Surrogate-model predictions

P4/mmm NbIr(101) on Fddd TiSi2(111) | ML-estimated r2SCAN+rVV10 | ideal work of separation (W_sep) 3.7 J/m2
Fm-3m Ni(100) on P4/nmm ZrSiS(001) | ML-estimated r2SCAN+rVV10 | ideal work of separation (W_sep) 2.7 J/m2
Pm-3m NbRh3(100) on Cmcm TaB(111) | ML-estimated r2SCAN+rVV10 | ideal work of separation (W_sep) 5.4 J/m2
Ta2GaC(0001)/tungsten monoboride (001) interface | ML-estimated r2SCAN+rVV10 | ideal work of separation (W_sep) 5.8 J/m2
NdGa2(10-12)/hafnium disilicide (010) interface | ML-estimated r2SCAN+rVV10 | ideal work of separation (W_sep) 2.7 J/m2
cesium dichloroiodide (10-11)/CdZnTe2(100) [zincblende (110)] interface | ML-estimated r2SCAN+rVV10 | ideal work of separation (W_sep) 0.5 J/m2
Fm-3m Pt(100) on Fm-3m Pd(111) | ML-estimated r2SCAN+rVV10 | ideal work of separation (W_sep) 3.9 J/m2
yttrium hexaboride (110)/TmMg(100) interface | ML-estimated r2SCAN+rVV10 | ideal work of separation (W_sep) 3.5 J/m2
actinium(100)/tungsten diselenide (0001) interface | ML-estimated r2SCAN+rVV10 (remark: this method failed a lab check: work of separation) | ideal work of separation (W_sep) 1 J/m2
Hf5Al3N(10-10)/Ti2AlN(0001) interface | ML-estimated r2SCAN+rVV10 | ideal work of separation (W_sep) 4.1 J/m2
hexagonal cobalt(10-11)/phosphorus(010) interface | ML-estimated r2SCAN+rVV10 (remark: this method failed a lab check: work of separation) | ideal work of separation (W_sep) 3 J/m2
magnesium selenide (100)/beryllium oxide (10-10) interface | ML-estimated r2SCAN+rVV10 | ideal work of separation (W_sep) 0.5 J/m2
Cmce Ga(001) on P63/mcm Hf5Si3(10-11) | ML-estimated r2SCAN+rVV10 | ideal work of separation (W_sep) 2.8 J/m2
P42/mmc PtS(112) on P42/mbc SeO2(100) | ML-estimated r2SCAN+rVV10 | ideal work of separation (W_sep) 0.6 J/m2
P63/mmc Hf2S(0001) on P42/mnm MoO2(101) | ML-estimated r2SCAN+rVV10 | ideal work of separation (W_sep) 4.2 J/m2
ruthenium monosilicide (100)/magnesium tantalate (100) interface | ML-estimated r2SCAN+rVV10 | ideal work of separation (W_sep) 0.9 J/m2
Nb4O5(201)/magnesium germanide (110) interface | ML-estimated r2SCAN+rVV10 (remark: this method failed a lab check: work of separation) | ideal work of separation (W_sep) 1.6 J/m2
P-3m1 CaMg2N2(0001) on R-3m B6P(0001) | ML-estimated r2SCAN+rVV10 | ideal work of separation (W_sep) 2 J/m2
CaTi2O4(001)/Ag3Sn(001) interface | ML-estimated r2SCAN+rVV10 | ideal work of separation (W_sep) 1.6 J/m2
lanthanum(001) deposited on tin dioxide (110) | ML-estimated r2SCAN+rVV10 (remark: this method failed a lab check: a work of adhesion's change between two substrates) | separation work 3.5 J/m2
α-W(100)/beryllium aluminate (010) interface | ML-estimated r2SCAN+rVV10 (remark: this method failed a lab check: work of separation) | ideal work of separation (W_sep) 2 J/m2
boron arsenide (110)/SrCaSi(100) interface | ML-estimated r2SCAN+rVV10 | ideal work of separation (W_sep) 0.9 J/m2
trititanium aluminide (10-10)/tantalum diantimonide (20-1) interface | ML-estimated r2SCAN+rVV10 | ideal work of separation (W_sep) 3 J/m2
VIr3(110)/cubic lanthanum(100) interface | ML-estimated r2SCAN+rVV10 | ideal work of separation (W_sep) 4.5 J/m2